Machine-learning estimates, not calculations

Calculations on a C–Ca defect pair (CGa–CaGa) in gallium nitride GaN with ML-HSE06 yield a binding energy (p-type limit, EF = Ev, isolated defects minus complex) of 1.33 eV.
Calculations on an In–Y defect pair (InHf–YHf) in monoclinic HfO2 with ML-HSE06 yield a binding energy (In_Hf^1+ + Y_Hf^0 -> (In_Hf-Y_Hf)^1+, isolated defects minus complex) of 0.99 eV.
Calculations on P on C's site next to Te on Si's site in 4H-SiC (space group P63mc) with ML-predicted HSE06 yield a binding energy (EF = Ev + Eg/2, isolated defects minus complex) of -1.16 eV.
With ML-predicted HSE06, we obtain for interstitial Be next to interstitial Mn in rutile SnO2 (space group P42/mnm) a binding energy (EF = Ev + Eg/2, isolated defects minus complex) of -1.07 eV.
Calculations on a Ba–W defect pair (BaGa–WIn) in monoclinic indium gallium zinc oxide InGaZnO4 (space group P2/m) (an ordered alloy) with ML-estimated HSE06 yield a binding energy (p-type limit, EF = Ev, isolated defects minus complex) of -0.55 eV.
Calculations on a Nb–Fe defect pair (Nb_B–Fe_i) in h-BN with ML-predicted HSE06 yield a binding energy (EF = Ev + Eg/2, isolated defects minus complex) of 1.22 eV.
Calculations on a P–Y defect pair (PSi–YSi) in quartz (SiO2) (space group P3221) with ML-estimated HSE06 yield a binding energy (p-type limit, EF = Ev, isolated defects minus complex) of -0.04 eV.
With ML-estimated HSE06, we obtain for a C–Na defect pair (C_O–Na_i) in monoclinic hafnium zirconium oxide HfZrO4 (space group Pc) (an ordered alloy) a binding energy (C_O^6+ + Na_i^1+ -> (C_O-Na_i)^7+, isolated defects minus complex) of -0.55 eV.
Calculations on a vacancy–vacancy defect pair (VN–VN) in beta-Si3N4 with ML-HSE06 yield a binding energy (neutral defects, isolated defects minus complex) of 1.67 eV.
Calculations on a C–H defect pair (C_i–H_i) in aluminum nitride AlN with surrogate HSE06 yield a binding energy (neutral defects, isolated defects minus complex) of 3.06 eV.
Calculations on a Cl–La defect pair (ClO–LaGa) in beta-Ga2O3 (space group C2/m) with estimated HSE06 yield a binding energy (neutral defects, isolated defects minus complex) of 0 eV.
Calculations on Ga on O's site next to interstitial O in wurtzite ZnO (space group P63mc) with ML-predicted HSE06 yield a binding energy (n-type limit, EF = Ec, isolated defects minus complex) of 0.52 eV.
With estimated HSE06, we obtain for an As–Si defect pair (AsIn–SiIn) in bixbyite In2O3 (space group Ia-3) a binding energy (neutral defects, isolated defects minus complex) of 0.64 eV.
With ML-HSE06, we obtain for a K–Li defect pair (K_i–Li_i) in Si a binding energy (K_i^1+ + Li_i^1+ -> (K_i-Li_i)^2+, isolated defects minus complex) of -0.27 eV.